Rough figures, taken from calculations and perturbed at random

Within approximate HSE06, the N_P-N_P pair in zinc-blende GaP (remark: at or just beyond a band edge in HSE06) is found to have an energy of the -1/-2 transition below the conduction band bottom of 0.38 eV.
Within approximate HSE06, a complex of substitutional C on the O sublattice and Ca in place of one Al atom in α-Al2O3 is found to have a ε(+1/-1) measured down from the conduction band edge of 4.32 eV.
N on the O sublattice with substitutional Lu on the Hf site as its nearest neighbour in monoclinic HfO2 (space group P21/c) was studied in approximate HSE06 (remark: the host may rearrange around Lu_Hf–N_O(+3); the host may rearrange around Lu_Hf–N_O(+2)), where its transition level below conduction band (+3/+2) equals 4.15 eV.
Within approximate HSE06, the As_Si-P_Ge complex in zinc-blende SiGe (space group F-43m) (an ordered alloy) (remark: As_Si–P_Ge can rearrange into a lower defect) is found to have a transition level below conduction band (+1/0) of 0.53 eV.
Within approximate HSE06, vanadium (V, which isn't a vacancy) on Si's site next to interstitial F in 4H-SiC (space group P63mc) is found to have a transition level below conduction band (+2/+1) of 2.41 eV.
A Ga vacancy in β-Ga2O3 was studied in approximate HSE06 (remark: the host may rearrange around v_Ga(-2); v_Ga can rearrange into a lower defect), where its -1/-2 transition level relative to the CBM (downward) equals 2 eV.
Within approximate HSE06, a single Sb atom replacing Si next to an interstitial N atom in diamond cubic Si (space group Fd-3m) is found to have a transition level below conduction band (+2/+1) of 1.17 eV.
Al substituting for In in the first coordination shell of Mo substituting for In in bixbyite In2O3 was studied in approximate HSE06, where its transition level below conduction band (+2/+1) equals 0.16 eV.